# Properties predicted by machine learning for real and hypothetical materials

* CaRh6In6 (Immm): ML-DFT (r2SCAN) resistivity scaling figure of merit ρλ for the best axis 8.3 ×10⁻¹⁶ Ω m²
* Au3Ge4PtY2 (#115): ML-DFT (r2SCAN) resistivity scaling figure of merit ρλ for the best axis 15.4 ×10⁻¹⁶ Ω m²
* Mn8Pt3Ru (#1): ML-DFT (r2SCAN) resistivity scaling figure of merit ρλ for the best axis 22.2 ×10⁻¹⁶ Ω m²
* Ag4In3Li2Nb (#123): ML-DFT (r2SCAN) resistivity scaling figure of merit ρλ for the best axis 12.8 ×10⁻¹⁶ Ω m²
* Y2HfVC4 (P2/m): ML-DFT (r2SCAN) resistivity scaling figure of merit ρλ for the best axis 15.2 ×10⁻¹⁶ Ω m²
* HfNb2Si (Cmcm): ML-DFT (r2SCAN) resistivity scaling figure of merit ρλ for the best axis 11.9 ×10⁻¹⁶ Ω m²
* Al3Co8Ni4Sn (#166): ML-DFT (r2SCAN) resistivity scaling figure of merit ρλ for the best axis 9.8 ×10⁻¹⁶ Ω m²
* Pd7Rh5 (#12): ML-DFT (r2SCAN) resistivity scaling figure of merit ρλ for the best axis 6.36 ×10⁻¹⁶ Ω m²
* CaGa2Ba (P4/mmm): ML-DFT (r2SCAN) resistivity scaling figure of merit ρλ for the best axis 15.5 ×10⁻¹⁶ Ω m²
* Hf2HoNi8 (#12): ML-DFT (r2SCAN) resistivity scaling figure of merit ρλ for the best axis 13.9 ×10⁻¹⁶ Ω m²
* Cu3Ge2MnSc3 (#189): ML-DFT (r2SCAN) resistivity scaling figure of merit ρλ for the best axis 15.1 ×10⁻¹⁶ Ω m²
* Al2Mo2Nb3Re (#5): ML-DFT (r2SCAN) resistivity scaling figure of merit ρλ for the best axis 20.2 ×10⁻¹⁶ Ω m²